ML estimates for materials that may not exist (not simulated directly)

Formula & Symmetry & Method & Remark & Result \\
\hline
paracostibite (cobalt sulfoantimonide) & - & ML-r2SCAN meta-GGA & - & static k value 27 \\
Ni$_3$As(111) surface & Pm$\bar{3}$m, cubic & ML-r2SCAN meta-GGA & - & r2SCAN-calculated sulfur adsorption energy ΔE_S -1.8 eV \\
La7AcO8Te2Se2 & Amm2 & ML-r2SCAN+rVV10 & - & effective mass of electrons 0.7 mₑ \\
Pnma SrZnO2(001) on Fd-3m Si(110), fit 2 & - & ML-r2SCAN+rVV10 & this method failed a lab check & work of interfacial separation 2.1 J m-2 \\
amorphous Si87Ta13 oxide & - & ML-r2SCAN meta-GGA & a learned potential made the glass & static relative permittivity ε$_r$ 4.7 \\
In$_{0.4375}$Ga$_{0.5625}$As/GaAs$_{0.5625}$Sb$_{0.4375}$ heterostructure, coherently strained to (001)-oriented In$_{0.375}$Al$_{0.625}$As & - & ML-HSE06 + spin-orbit coupling & this method failed a lab check & valence band offset ΔE$_v$ (positive if lower in GaAs$_{0.5625}$Sb$_{0.4375}$) -0.4 eV \\
crystalline Mo$_3$AlC$_4$/ZrO$_2$ stack & - & ML-r2SCAN meta-GGA & a learned potential made the glass & work of separation W$_{sep}$ without relaxation 2.3 J m-2 \\
ZrTcB$_2$(100) surface & Pnma, orthorhombic & ML-r2SCAN meta-GGA & - & surface energy per unit area 3.0 J m-2 \\
Zn$_4$CuAu$_2$ & Immm, orthorhombic & ML-r2SCAN meta-GGA & - & predicted band gap 0.0 eV \\
amorphous Ni60Si28W12 & - & ML-r2SCAN meta-GGA & a learned potential made the glass & formation energy E$_f$ -0.3 eV/atom \\
In(101) on top of SrF$_2$(111) & - & ML-r2SCAN+rVV10 with HSE06 band edges & - & E$_c$ − E$_F$ at the interface 3.1 eV \\
Ca$_2$Mg$_7$ & R$\bar{3}$m, rhombohedral & ML-r2SCAN meta-GGA & - & predicted band gap 0.0 eV \\
cubic Cs$_2$GeF$_6$(111)/rhombohedral RbLuO$_2$(0001) junction & - & ML-r2SCAN+rVV10 & this method failed a lab check & work of interfacial separation 0.3 J m-2 \\
FrCsPu$_4$F$_{14}$ & Ama2, orthorhombic & ML-r2SCAN meta-GGA & - & effective mass of electrons 25 mₑ \\
Pu$_4$Mn$_3$O$_2$ & R$\bar{3}$m, rhombohedral & ML-r2SCAN meta-GGA & - & B$_0$ 74 GPa \\
NaMnPO4 & Pnma & ML-r2SCAN+U & - & effective mass of electrons 0.5 mₑ \\